Machine-learning estimates, not calculations

Calculations on a NdMg2(111)/CaCd2Sb2(0001) stack with surrogate r2SCAN+rVV10 (remark: this method failed a lab check: work of separation) yield a work of separation of 1.69 J/m2.

Calculations on F-43m GaSb(100) on I4/mmm Rb2CaH4(001) with surrogate r2SCAN+rVV10 yield a work of separation of 0.52 J/m2.

Calculations on a CoGa(110)/PbS(111) stack with surrogate r2SCAN+rVV10 (remark: this method failed a lab check: work of separation) yield a work of separation of 0.84 J/m2.

With surrogate r2SCAN+rVV10, we obtain for a LuMg(110)/Nb(110) stack a work of separation of 3 J/m2.

With surrogate r2SCAN+rVV10, we obtain for RuAl(110) on Ta2O5(111) (B-type pentoxide structure) (remark: this method failed a lab check: a work of adhesion's change between two substrates) a work of separation of 1.42 J/m2.

Calculations on a 1T'-MoTe2(001)/fcc Co(100) stack with surrogate r2SCAN+rVV10 yield a work of separation of 1.37 J/m2.

Calculations on a Nb(110)/Pd7Se4(110) stack with surrogate r2SCAN+rVV10 yield a work of separation of 3.84 J/m2.

With surrogate r2SCAN+rVV10, we obtain for an IrO2(100)/CsO(011) stack (remark: this method failed a lab check: work of separation) a work of separation of 0.86 J/m2.

With surrogate r2SCAN+rVV10, we obtain for Pnma ZrGe(010) on P4mm PbTiO3(100) (remark: this method failed a lab check: work of separation) a work of separation of 1.7 J/m2.

Calculations on a NdMg2(111)/CdCl2(0001) stack with surrogate r2SCAN+rVV10 (remark: this method failed a lab check: work of separation) yield a work of separation of 1.09 J/m2.

With surrogate r2SCAN+rVV10, we obtain for Pm-3m YPt3(110) on Pbcn FeAl3Si2(001) a work of separation of 5.02 J/m2.

Calculations on a RuSb2(010)/Bi2O2Te(101) stack with surrogate r2SCAN+rVV10 yield a work of separation of 0.55 J/m2.

With surrogate r2SCAN+rVV10, we obtain for a FeCo(110)/Li(111) stack a work of separation of 2.29 J/m2.

Calculations on a LaSn3(110)/Nb3S4(10-10) stack with surrogate r2SCAN+rVV10 yield a work of separation of 1.74 J/m2.

With surrogate r2SCAN+rVV10, we obtain for a LaNi2(100)/Ba2ZnBi2(010) stack (remark: this method failed a lab check: work of separation) a work of separation of 1.39 J/m2.

Calculations on a Ba3SnO(110)/Nb(110) stack with surrogate r2SCAN+rVV10 yield a work of separation of 1.2 J/m2.

Calculations on an Ag(100)/Sr(10-10) stack with surrogate r2SCAN+rVV10 yield a work of separation of 1.54 J/m2.

Calculations on Pm-3m SrTl(110) on R-3m PtTe(0001) with surrogate r2SCAN+rVV10 yield a work of separation of 1.17 J/m2.

Calculations on a HfRu(110)/ZnGeN2(010) stack with surrogate r2SCAN+rVV10 (remark: this method failed a lab check: work of separation) yield a work of separation of 3.15 J/m2.

Calculations on a ZrMo2O8(001)/CuGaSe2(110) stack with surrogate r2SCAN+rVV10 yield a work of separation of 0.52 J/m2.

Calculations on a BaPd(010)/TiRe(111) stack with surrogate r2SCAN+rVV10 yield a work of separation of 1.95 J/m2.

With surrogate r2SCAN+rVV10, we obtain for a Ca(001)/rock salt-structured ZrN(110) stack (remark: this method has passed no lab check, and failed one on pairs that react) a work of separation of 2.36 J/m2.

With surrogate r2SCAN+rVV10, we obtain for a FeAl3Si2(001)/SrSnO3(101) stack (remark: this method failed a lab check: work of separation) a work of separation of 2.68 J/m2.

Calculations on a TiAl(001)/ScGe2(010) stack with surrogate r2SCAN+rVV10 yield a work of separation of 5.34 J/m2.